Co38Zr21Fe17B24 glass by ML-r2SCAN meta-GGA (remark: a learned potential made the glass) → energy of formation from the elements -0.16 eV/atom
amorphous Si74Ca26 oxynitride with 76% N by ML-r²SCAN+rVV10 (remark: a learned potential made the glass) → energy of formation from the elements -1.65 eV/atom
amorphous 46Li2O·31Nb2O5·23Al2O3 by ML-r²SCAN+rVV10 (remark: a learned potential made the glass) → energy of formation from the elements -2.80 eV/atom
amorphous 76.5TiO2·12.3La2O3·11.1Nb2O5 by ML-r²SCAN+rVV10 (remark: a learned potential made the glass) → energy of formation from the elements -3.35 eV/atom
amorphous Hf0.45Sc0.44Si0.11O1.083N0.464 by ML-r²SCAN+rVV10 (remark: a learned potential made the glass) → energy of formation from the elements -3.06 eV/atom
amorphous In18Ge31Te51 by ML-r²SCAN+rVV10 (remark: a learned potential made the glass) → energy of formation from the elements -0.08 eV/atom
amorphous N32H68 (at.%, 2.833 g/cc) by ML-r²SCAN+rVV10 (remark: a learned potential made the glass) → energy of formation from the elements -0.07 eV/atom
amorphous Co61B36Ni3 by ML-r2SCAN meta-GGA (remark: a learned potential made the glass) → energy of formation from the elements -0.04 eV/atom